ML estimates for real and hypothetical materials (not simulated directly)

ML-r2SCAN predicts that Ca₃YAg₂ (Pmc2₁) has a rms Fermi velocity of 2.64 ×10⁵ m/s.

ML-r2SCAN gives MgZr6Be2In10Ga (Pmmm) an interband ε2 (5 eV) of 10.7.

ML-r2SCAN gives CaBe2P2 (Ibam) an ionic permittivity of 8.2.

ML-r2SCAN+rVV10 predicts that Cs₄Y₃HoS₂O₆ (P1̄) has an elastic constant (C44) of 15.4 GPa.

ML-r2SCAN shifted to the HSE06 gap gives Cu3VS4 (P-43m) a refractive index at 589 nm of 3.07.

ML-r2SCAN+U and HSE06 gives GaCrTeO6 (P-31c) a strongest infrared line of 498 cm-1.

ML-r2SCAN with spin–orbit coupling predicts that C8H6Cl2Cu2O4 (P21/c) has a conduction spin splitting of 0.0 meV.

ML-r2SCAN predicts that CuGeRuO₆ (Pc) has a largest atomic moment of 1.14 μB.

ML-r2SCAN+rVV10 shifted to the HSE06 gap predicts that BeSbO2Br (P21/m) has an onset of direct absorption at 1 per μm of 4.48 eV.

ML-r2SCAN with spin–orbit coupling predicts that La₂YSbO₇ (Imma) has a conduction spin splitting coefficient α of 0.0000 eV Å.

ML-r2SCAN+U predicts that Rb₅Ti₃O₆ (I4̄2d) has an electron mass (in the ab plane) of 1.60 m_e.

ML-r2SCAN+rVV10 predicts that the rock salt-structured TiC(110)/Sn(100) interface has a spacing of 2.00 Å.

ML-r2SCAN predicts that NaBi₄F₁₃ (I4̄) has a mean phonon frequency of 216 cm-1.

ML-r2SCAN+rVV10 predicts that CuGa₂RhS₅ (R3m) has a hole density of states mass of 4.0 m_e.

ML-r2SCAN gives ScCu₃AgSnAu₂ (P6₃/mmc) a least unscreened plasma energy over polarisations of 4.67 eV.

ML-r2SCAN gives CrTa₂Au₅ (P4₂/m) a magnetisation of 0.002 T.

ML-r2SCAN gives SiYSc₂Se₄ (P2/m) a states at the Fermi level of 0.337 per eV per atom.

ML-r2SCANh predicts that KSrPb₂Hf₂TiTaS₁₂ (Pm) has a predicted least direct gap of 1.43 eV.

ML-r2SCAN predicts that ScCr₃ (Immm) has a Debye temperature of 400 K.

ML-r2SCAN+rVV10 predicts that F4̄3m InP(111)B/F4̄3m InP(100) has a shortest distance across of 2.42 Å.

ML-r2SCAN predicts that SrMg4Si3 (P4/mmm) has a mean sound speed of 4.72 km/s.

ML-r2SCAN gives HfNbSb (I4/mmm) an interband ε2 (1 eV) of 31.4.

ML-r2SCAN shifted to the HSE06 gap predicts that Ho₃ONSe₂ (P2₁/c) has a birefringence at 589 nm of 0.090.

ML-r2SCAN+U+rVV10 and HSE06 gives Sr3La2O5Br2 (I4/mmm) a highest polar longitudinal frequency of 605 cm-1.